Machine-learning estimates, not calculations

## Fm-3m Co2FeSi (100) deposited on Pm-3m HoHg (100)
ML-estimated r²SCAN+rVV10 results
work of separation: 3.6 J/m²

## La (001)/HfO2 (001) (tetragonal zirconia structure) interface
ML-estimated r²SCAN+rVV10 results
remark: this method failed a lab check: a work of adhesion's change between two substrates
work of separation: 1.6 J/m²

## R-3m NaTlO2 (10-14) deposited on F-43m ScAuSn (100)
ML-estimated r²SCAN+rVV10 results
work of separation: 1.5 J/m²

## Fm-3m Cu (100) deposited on Pnma NaMgF3 (101)
ML-estimated r²SCAN+rVV10 results
remark: this method failed a lab check: work of separation
work of separation: 0.5 J/m²

## I4/mcm Ta2Si(112) on P-3m1 PtSe2(0001)
ML-estimated r²SCAN+rVV10 results
work of separation: 2.1 J/m²

## P63/mcm Hf5Si3(10-10) on Pm-3m RuAl(110)
ML-estimated r²SCAN+rVV10 results
work of separation: 4.6 J/m²

## Pm-3m NdZn (110) deposited on Fd-3m LuRh2 (100)
ML-estimated r²SCAN+rVV10 results
work of separation: 3.2 J/m²

## Al3Sc(111) on CaSnO3(001) (orthorhombic perovskite structure)
ML-estimated r²SCAN+rVV10 results
remark: this method failed a lab check: a work of adhesion's change between two substrates
work of separation: 2.6 J/m²

## Pm-3m K3OI(110) on P21/c Ba2TiO4(10-1)
ML-estimated r²SCAN+rVV10 results
work of separation: 0.6 J/m²

## Pm-3m Ti3AlC (111) deposited on P6/mmm AlB2 (0001)
ML-estimated r²SCAN+rVV10 results
work of separation: 6 J/m²

## P4132 Nb3Al2C (110) deposited on Im-3m Fe (110)
ML-estimated r²SCAN+rVV10 results
work of separation: 3.7 J/m²

## R-3 CaSnO3 (0001) deposited on R-3c Cr2O3 (01-12)
ML-estimated r²SCAN+rVV10 results
work of separation: 1.1 J/m²